Surrogate-model predictions for possibly hypothetical materials (not simulated directly):

crystal & method & remark & result \\
\hline
GaSb$_{0.5}$As$_{0.5}$–GaSb$_{0.875}$As$_{0.125}$ heterointerface grown on In$_{0.25}$Al$_{0.75}$As(001) & ML-HSE06 with spin–orbit coupling & this method failed a lab check & ΔE$_{c}$ (GaAs$_{0.125}$Sb$_{0.875}$ relative to GaAs$_{0.5}$Sb$_{0.5}$) 0.19 eV \\
In0.5625Al0.125Ga0.3125As/InAs0.375P0.625 on InAs(001) & ML-HSE06 with spin–orbit coupling & this method failed a lab check & ΔE$_{c}$ (InAs$_{0.375}$P$_{0.625}$ relative to In$_{0.5625}$Al$_{0.125}$Ga$_{0.3125}$As) 0.11 eV \\
GaAs0.25Sb0.75/Hg0.1875Cd0.8125S on InP(110) & ML-HSE06 with spin–orbit coupling & this method failed a lab check & ΔE$_{c}$ (Hg$_{0.1875}$Cd$_{0.8125}$S relative to GaAs$_{0.25}$Sb$_{0.75}$) -0.76 eV \\
In0.1875Ga0.8125Sb/InN on CdS0.1875Te0.8125(110) & ML-HSE06 with spin–orbit coupling & this method failed a lab check & ΔE$_{c}$ (InN relative to In$_{0.1875}$Ga$_{0.8125}$Sb) -0.87 eV \\
Ga$_{0.3125}$Al$_{0.6875}$Sb–Ga$_{0.0625}$Al$_{0.9375}$Sb heterointerface grown on In$_{0.75}$Al$_{0.25}$P(001) & ML-HSE06 with spin–orbit coupling & this method failed a lab check & ΔE$_{c}$ (Al$_{0.9375}$Ga$_{0.0625}$Sb relative to Al$_{0.6875}$Ga$_{0.3125}$Sb) -0.07 eV \\
Al$_{0.9375}$Ga$_{0.0625}$As$_{0.9375}$P$_{0.0625}$–Al$_{0.25}$In$_{0.75}$As heterointerface grown on GaAs(001) & ML-HSE06 with spin–orbit coupling & this method failed a lab check & ΔE$_{c}$ (In$_{0.75}$Al$_{0.25}$As relative to Al$_{0.9375}$Ga$_{0.0625}$As$_{0.9375}$P$_{0.0625}$) -0.38 eV \\
In$_{0.375}$Al$_{0.375}$Ga$_{0.25}$As$_{0.8125}$P$_{0.1875}$–Ga$_{0.5}$In$_{0.5}$As heterointerface grown on InP(001) & ML-HSE06 with spin–orbit coupling & this method failed a lab check & ΔE$_{c}$ (In$_{0.5}$Ga$_{0.5}$As relative to In$_{0.375}$Al$_{0.375}$Ga$_{0.25}$As$_{0.8125}$P$_{0.1875}$) -0.46 eV \\
In$_{0.4375}$Al$_{0.5}$Ga$_{0.0625}$P–Ge heterointerface grown on InP(001) & ML-HSE06 with spin–orbit coupling & this method failed a lab check & ΔE$_{c}$ (Ge relative to In$_{0.4375}$Al$_{0.5}$Ga$_{0.0625}$P) -0.38 eV \\
GaAs–Al$_{0.6875}$Ga$_{0.3125}$As$_{0.875}$P$_{0.125}$ heterointerface grown on CdS$_{0.125}$Se$_{0.875}$(110) & ML-HSE06 with spin–orbit coupling & this method failed a lab check & ΔE$_{c}$ (Al$_{0.6875}$Ga$_{0.3125}$As$_{0.875}$P$_{0.125}$ relative to GaAs) 0.64 eV \\
AlSb$_{0.75}$As$_{0.25}$–GaSb$_{0.9375}$P$_{0.0625}$ heterointerface grown on AlP$_{0.0625}$Sb$_{0.9375}$(001) & ML-HSE06 with spin–orbit coupling & this method failed a lab check & ΔE$_{c}$ (GaP$_{0.0625}$Sb$_{0.9375}$ relative to AlAs$_{0.25}$Sb$_{0.75}$) -0.36 eV \\
Cd$_{0.5}$Zn$_{0.5}$Se–GaSb heterointerface grown on InP(001) & ML-HSE06 with spin–orbit coupling & this method failed a lab check & ΔE$_{c}$ (GaSb relative to Zn$_{0.5}$Cd$_{0.5}$Se) 0.63 eV \\
Zn$_{0.0625}$Cd$_{0.9375}$S$_{0.75}$Se$_{0.25}$–In$_{0.3125}$Al$_{0.5}$Ga$_{0.1875}$As heterointerface grown on InP(001) & ML-HSE06 with spin–orbit coupling & this method failed a lab check & ΔE$_{c}$ (In$_{0.3125}$Al$_{0.5}$Ga$_{0.1875}$As relative to Zn$_{0.0625}$Cd$_{0.9375}$S$_{0.75}$Se$_{0.25}$) 0.55 eV \\
In0.3125Ga0.6875As/AlSb on GaP(110) & ML-HSE06 with spin–orbit coupling & this method failed a lab check & ΔE$_{c}$ (AlSb relative to In$_{0.3125}$Ga$_{0.6875}$As) -0.18 eV \\
Ga$_{0.8125}$In$_{0.1875}$As–In$_{0.0625}$Al$_{0.6875}$Ga$_{0.25}$As$_{0.0625}$P$_{0.75}$Sb$_{0.1875}$ heterointerface grown on GaAs$_{0.625}$P$_{0.375}$(001) & ML-HSE06 with spin–orbit coupling & this method failed a lab check & ΔE$_{c}$ (In$_{0.0625}$Al$_{0.6875}$Ga$_{0.25}$As$_{0.0625}$P$_{0.75}$Sb$_{0.1875}$ relative to In$_{0.1875}$Ga$_{0.8125}$As) 0.08 eV \\
In$_{0.25}$Ga$_{0.75}$As$_{0.25}$Sb$_{0.75}$–Cd$_{0.25}$Zn$_{0.75}$Te heterointerface grown on InAs(001) & ML-HSE06 with spin–orbit coupling & this method failed a lab check & ΔE$_{c}$ (Zn$_{0.75}$Cd$_{0.25}$Te relative to In$_{0.25}$Ga$_{0.75}$As$_{0.25}$Sb$_{0.75}$) 0.79 eV \\
InP–ZnS$_{0.25}$Se$_{0.0625}$Te$_{0.6875}$ heterointerface grown on InP(001) & ML-HSE06 with spin–orbit coupling & this method failed a lab check & ΔE$_{c}$ (ZnS$_{0.25}$Se$_{0.0625}$Te$_{0.6875}$ relative to InP) 0.67 eV \\
MgS0.9375Se0.0625/In0.5Al0.4375Ga0.0625P on GaAs(110) & ML-HSE06 with spin–orbit coupling & this method failed a lab check & ΔE$_{c}$ (In$_{0.5}$Al$_{0.4375}$Ga$_{0.0625}$P relative to MgS$_{0.9375}$Se$_{0.0625}$) -0.32 eV \\
In0.9375Ga0.0625As0.0625P0.9375/Al0.125Ga0.875As0.625Sb0.375 on InP(110) & ML-HSE06 with spin–orbit coupling & this method failed a lab check & ΔE$_{c}$ (Al$_{0.125}$Ga$_{0.875}$As$_{0.625}$Sb$_{0.375}$ relative to In$_{0.9375}$Ga$_{0.0625}$As$_{0.0625}$P$_{0.9375}$) 0.16 eV \\
InP$_{0.0625}$As$_{0.9375}$–Al$_{0.0625}$Ga$_{0.9375}$As$_{0.75}$Sb$_{0.25}$ heterointerface grown on GaAs(001) & ML-HSE06 with spin–orbit coupling & this method failed a lab check & ΔE$_{c}$ (Al$_{0.0625}$Ga$_{0.9375}$As$_{0.75}$Sb$_{0.25}$ relative to InAs$_{0.9375}$P$_{0.0625}$) 0.65 eV \\
Al$_{0.625}$In$_{0.375}$As–Hg$_{0.1875}$Zn$_{0.5625}$Cd$_{0.25}$S$_{0.4375}$Se$_{0.4375}$Te$_{0.125}$ heterointerface grown on InP(001) & ML-HSE06 with spin–orbit coupling & this method failed a lab check & ΔE$_{c}$ (Hg$_{0.1875}$Zn$_{0.5625}$Cd$_{0.25}$S$_{0.4375}$Se$_{0.4375}$Te$_{0.125}$ relative to In$_{0.375}$Al$_{0.625}$As) -0.61 eV \\
In$_{0.1875}$Al$_{0.625}$Ga$_{0.1875}$P–GaSb$_{0.375}$P$_{0.625}$ heterointerface grown on GaAs(001) & ML-HSE06 with spin–orbit coupling & this method failed a lab check & ΔE$_{c}$ (GaP$_{0.625}$Sb$_{0.375}$ relative to In$_{0.1875}$Al$_{0.625}$Ga$_{0.1875}$P) 0.43 eV \\
ZnSe0.9375Te0.0625/Al0.8125Ga0.1875As0.1875P0.8125 on In0.25Al0.75As(001) & ML-HSE06 with spin–orbit coupling & this method failed a lab check & ΔE$_{c}$ (Al$_{0.8125}$Ga$_{0.1875}$As$_{0.1875}$P$_{0.8125}$ relative to ZnSe$_{0.9375}$Te$_{0.0625}$) -0.14 eV \\
In$_{0.125}$Ga$_{0.875}$As$_{0.0625}$Sb$_{0.9375}$–AlSb heterointerface grown on AlAs$_{0.375}$Sb$_{0.625}$(001) & ML-HSE06 with spin–orbit coupling & this method failed a lab check & ΔE$_{c}$ (AlSb relative to In$_{0.125}$Ga$_{0.875}$As$_{0.0625}$Sb$_{0.9375}$) 0.28 eV \\
Cd0.625Mg0.375Te/Zn0.1875Cd0.0625Mg0.75Te on CdTe(001) & ML-HSE06 with spin–orbit coupling & this method failed a lab check & ΔE$_{c}$ (Zn$_{0.1875}$Cd$_{0.0625}$Mg$_{0.75}$Te relative to Cd$_{0.625}$Mg$_{0.375}$Te) 0.43 eV \\